Estimates, from a fitted model

# ML-estimated band gap [eV]; ML-estimated Debye temperature Θ_D [K]
Br3LaO9 5.34 257
TlCu$_3$Se$_2$ 0.78 161
Cs$_{3.98}$K$_{0.02}$HgSe$_4$HO$_{0.5}$ 1.77 114
Mg$_3$O$_6$Te 4.56 615
Pb$_{0.54}$Sr$_{0.46}$S 1.92 231
Tl5Hg2Cl4Br5 2.90 106
Ge₂NaS₆Sc 2.45 272
Sn$_{0.93}$Ge$_{0.07}$Se 0.84 191